Calculated results with some random noise added

* monoclinic HfO2, W_Hf-Zr_Hf pair: approximate HSE06 depth of the +2/+1 level below the CBM 3.11 eV
* alpha-quartz GeO2 (P3121), Ge vacancy and a vacancy on the O sublattice side by side: approximate HSE06 (remark: the host may rearrange around v_Ge–v_O(0); v_Ge–v_O(0) may not be converged; v_Ge–v_O can rearrange into a lower defect; v_Ge can rearrange into a lower defect) binding energy of the neutral pair 3.55 eV
* Si (Fd-3m), vacancy-mediated Al_Si (V_Si partner) carrying total charge -1, diamond-cubic: approximate r2SCAN (remark: In r2SCAN, at the lowest form, the triplet lies only +0.06 eV from the closed shell before it relaxes, and it has a path only in the smaller cell) rate-limiting migration barrier (in all three dimensions) 1.95 eV
* Al2O3 (R-3c), migration of interstitial Si, corundum, charge +4: approximate r2SCAN (remark: r2SCAN's barrier changed by +0.51 eV from the smaller supercell to the larger, so it may not be converged in the cell's size) activation energy for migration (in all three dimensions) 3.45 eV
* wurtzite GaN, nearest-neighbour pair of C substituting for Ga and one F atom in an interstitial position: approximate HSE06 (remark: C_Ga–F_i can rearrange into a lower defect; F_i can rearrange into a lower defect) reaction energy gain for C_Ga(+1) + F_i(0) → C_Ga–F_i(+1) 1.51 eV
* hafnon (HfSiO4), B on Si's site next to Si on Hf's site: approximate HSE06 equilibrium binding energy at the conduction band's bottom -0.82 eV
* β-Si3N4, Ge_Si substitutional defect directly beside Mg substituting for Si: approximate HSE06 (remark: the host may rearrange around Ge_Si–Mg_Si(+1)) +1/0 level below the conduction band minimum 5.6 eV
* rhombohedral LaAlO3, N_O-H_i pair: approximate HSE06 (remark: the host may rearrange around N_O–H_i(+2)) +2/0 ionization level above the VBM 1.23 eV
* bulk 2H-WS2, Cl_S-Re_W complex: approximate HSE06 (remark: at or just beyond a band edge in HSE06) ε(+2/+1) referenced to the valence band edge -0.22 eV
* monoclinic ZrO2 (P21/c), F on O's site next to Ti on Zr's site: approximate HSE06 E(0/-1) − E_VBM 5.31 eV
* wurtzite AlN, Al vacancy paired with a single Mg atom replacing Al at nearest-neighbour distance: approximate HSE06 (remark: Mg_Al–v_Al(-4) may not be converged; Mg_Al–v_Al can rearrange into a lower defect; v_Al can rearrange into a lower defect) stabilization energy of the pair in Mg_Al(-1) + v_Al(-3) → Mg_Al–v_Al(-4) -1.71 eV
* zircon, ZrSiO4, P on Si's site next to a vacancy of Zr: approximate HSE06 (remark: P_Si–v_Zr can rearrange into a lower defect) -1/-3 level, VBM-referenced 2.09 eV
* zinc-blende GaAs (F-43m), N on As's site next to interstitial H: approximate HSE06 ε(+1/0) above the valence band maximum 0.68 eV
* Rh, vacancy-assisted Al on Rh sites (with V_Rh), fcc: approximate r2SCAN rate-limiting migration barrier (in all three dimensions) 1.6 eV
* InP, mobile interstitial Ni with charge +1, zinc-blende, unpaired electrons: 1: approximate r2SCAN migration barrier (in all three dimensions) 0.88 eV
* InGaZnO4 (P2/m), Li_Zn-Zn_Ga complex, an ordered alloy: approximate HSE06 complex binding energy with E_F at the valence band's top 0.2 eV
* zinc-blende GaSb, Be_Ga-H_i complex: approximate HSE06 complex binding energy with E_F at the valence band's top 0.42 eV
* HfZrO4 (Pc), N_O-Si_Hf pair, an ordered alloy: approximate HSE06 (remark: N_O–Si_Hf(+7) may not be converged; N_O–Si_Hf(+5) has rearranged away from the named sites; N_O–Si_Hf(+5) may not be converged) +7/+5 charge-state transition energy above the VBM 0.22 eV
* α-quartz SiO2 (P3221), nearest-neighbor pair of interstitial H and P in place of one Si atom: approximate HSE06 (remark: the host may rearrange around P_Si–H_i(-2)) binding energy for E_F pinned at the conduction band's bottom -0.16 eV
* zinc-blende GaP, O on P's site next to a vacancy of P: approximate HSE06 (remark: O_P–v_P(-1) can rearrange into a lower defect; the host may rearrange around O_P–v_P(-1); O_P–v_P(-2) can rearrange into a lower defect; O_P–v_P can rearrange into a lower defect) energy of the -1/-2 transition above the valence band top 1.62 eV
* zinc-blende SiGe, C_Si-V_Si complex, an ordered alloy: approximate HSE06 (remark: C_Si–v_Si(-2) can rearrange into a lower defect; C_Si–v_Si can rearrange into a lower defect; C_Si(0) can rearrange into a lower defect) binding energy associated with C_Si(0) + v_Si(-2) → C_Si–v_Si(-2) 0.27 eV
* bulk 2H-WSe2, single O atom replacing Se as a nearest neighbour of P at a site normally held by Se: approximate HSE06 0/-1 level, VBM-referenced -0.01 eV
* bulk 2H-MoS2, single C atom replacing S directly beside F on the S sublattice: approximate HSE06 binding energy of the 0 complex 0.51 eV
* rutile SnO2, complex of In occupying one Sn site and Ga occupying one Sn site at nearest-neighbour separation: approximate HSE06 binding energy (positive if they attract) (Ga_Sn(0) + In_Sn(-1) → Ga_Sn–In_Sn(-1)) 0.46 eV
* 4H-SiC, vanadium-for-Si substitution adjacent to a Si vacancy: approximate DFT-HSE06 (remark: vanadium_Si–v_Si(0) can rearrange into a lower defect; vanadium_Si–v_Si can rearrange into a lower defect) transition level above valence band (0/-1) 1.46 eV
* β-Ga2O3, interstitial Zr atom carrying total charge +4: approximate r2SCAN (remark: In r2SCAN a form with the displaced host atom further from the guest, or the host further rearranged, lies up to 0.2 eV below the lowest compact form) energy barrier for diffusion (excluding formation) (along [0 1 0]) 1.41 eV
* AlAs, S_As-V_As pair in charge state +2, zinc-blende: approximate HSE06 (remark: The guest and the vacancy have formal charges of one sign, so they may repel, and be kept together only by the definition) rate-limiting migration barrier (in all three dimensions) 2.89 eV
* La2O3 (P-3m1), +4 state of Ge atom at an interstitial site, hexagonal: approximate r2SCAN (remark: The lowest form's or the saddle's largest moves, in the smaller cell and then in HSE06, add up to over 0.8 Å, so HSE06's value is less sure) migration energy (within the (0 0 1) plane) 1.2 eV
* Cu2O (Pn-3m), H at an interstitial site and N substituting for O side by side: approximate HSE06 neutral binding energy 1.93 eV
* wurtzite ZnO, S at an O site beside N in place of one O atom: approximate HSE06 (remark: N_O–S_O can rearrange into a lower defect; the host may rearrange around N_O(+3)) energy released by the reaction N_O(+3) + S_O(0) → N_O–S_O(+3) 0.95 eV
* BeO (P63mc), Zr migration by the interstitial mechanism, wurtzite, charge +4: approximate r2SCAN (remark: In r2SCAN a form with the displaced host atom further from the guest, or the host further rearranged, lies up to 0.1 eV below the lowest compact form) energy barrier for diffusion (excluding formation) (in all three dimensions) 1.57 eV
* C (Fd-3m), first-neighbour pair formed by B occupying one C site and the Be-on-C substitution: approximate HSE06 binding energy (positive if they attract) (B_C(-1) + Be_C(+1) → B_C–Be_C(0)) 2.25 eV